- tetragonal Ag2CdS4Si [I-42m, tetragonal]: ML-hybrid DFT (HSE06) ε∞ 5.4
- TaW2Pt [P4/nmm]: ML-DFT (PBEsol) electron-phonon resistivity at 300 K 22 micro-ohm cm
- amorphous Fe56P28W16: ML-DFT (r2SCAN) (remark: a learned potential made the glass) material density 9.2 g/cm³
- Zn0.6875Mg0.3125S0.125Se0.875/Ge (substrate: Si0.78125Ge0.21875(001)): ML-HSE06+SOC (remark: this method failed a lab check) barrier height for holes going from the first layer to the second layer -1.8 eV